# A fitted model's guesses (not first-principles results)

Tl(0001)/Mo2C(111); ML-r2SCAN+rVV10 (remark: this method failed a lab check); work of interfacial separation per unit area 1.94 J/m²
Zn(0001)/Pt2Si(112); ML-r2SCAN+rVV10 (remark: this method failed a lab check); work of interfacial separation per unit area 2.08 J/m²
Ta(110)/Ta2O5(100); ML-r2SCAN+rVV10 (remark: this method failed a lab check); work of interfacial separation per unit area 2.56 J/m²
Nb(110)/B-terminated TiB2(0001); ML-r2SCAN+rVV10 (remark: this method failed a lab check); work of interfacial separation per unit area 6.43 J/m²
Sb(0001)/ZnO(11−20); ML-r2SCAN+rVV10 (remark: this method failed a lab check); work of interfacial separation per unit area 0.56 J/m²
Tl(0001)/LaScO3(100); ML-r2SCAN+rVV10 (remark: this method failed a lab check); work of interfacial separation per unit area 0.60 J/m²
Pd(111) on TiC(110) (rock salt structure); ML-r2SCAN+rVV10 (remark: this method failed a lab check); work of interfacial separation per unit area 4.56 J/m²
Co(0001)/NbB(010); ML-r2SCAN+rVV10 (remark: this method failed a lab check); work of interfacial separation per unit area 4.45 J/m²
Sb(0001)/KBr(001); ML-r2SCAN+rVV10 (remark: this method failed a lab check); work of interfacial separation per unit area 0.20 J/m²
Sb(0001)/VSi2(11−21); ML-r2SCAN+rVV10 (remark: this method failed a lab check); work of interfacial separation per unit area 1.03 J/m²
Cu(111)/PdCoO2(01−12); ML-r2SCAN+rVV10 (remark: this method failed a lab check); work of interfacial separation per unit area 2.11 J/m²
Tl(0001) on B-ended MoB2(0001) (rhombohedral MoB2 structure); ML-r2SCAN+rVV10 (remark: this method failed a lab check); work of interfacial separation per unit area 1.52 J/m²
La(001)/CaCO3(10−14); ML-r2SCAN+rVV10 (remark: this method failed a lab check); work of interfacial separation per unit area 0.88 J/m²
NiAl(110)/BaO-terminated BaTiO3(001); ML-r2SCAN+rVV10 (remark: this method failed a lab check); work of interfacial separation per unit area 0.82 J/m²
AgMg(110)/Ta2C(01−12); ML-r2SCAN+rVV10 (remark: this method failed a lab check); work of interfacial separation per unit area 2.60 J/m²
Ba(110)/PdCoO2(01−12); ML-r2SCAN+rVV10 (remark: this method failed a lab check); work of interfacial separation per unit area 2.59 J/m²